Estimated by a model fitted to DFT

Formula; Method; Remark; Ideal work of separation (W_sep) [J m-2]
D022 NbGa3(001) with a hexagonal Nb3Te4(10-10) overlayer; surrogate r²SCAN+rVV10; -; 1.45
F-43m CdTe(100) on Fm-3m Na2Se(110); surrogate r²SCAN+rVV10; -; 0.46
B20 PdGa(100) with a Pu2C3-type Y2C3(110) overlayer; surrogate r²SCAN+rVV10; -; 2.3
CrB-type TaB(010) with a Mn5Si3-type Y5Si3(10-10) overlayer; surrogate r²SCAN+rVV10; -; 3.69
cubic TbHg(110) with a D03 LaMg3(110) overlayer; surrogate r²SCAN+rVV10; -; 2.03
P63mc AlN(10-10) on Ima2 Ca2Al2O5(010); surrogate r²SCAN+rVV10; -; 2.99
rhombohedral PrAlO3(0001) with a hexagonal MgB2(0001) overlayer; surrogate r²SCAN+rVV10; this method failed a lab check: work of separation; 1.38
Pnma ThSe2(101) on F-43m CdSe(110); surrogate r²SCAN+rVV10; -; 0.53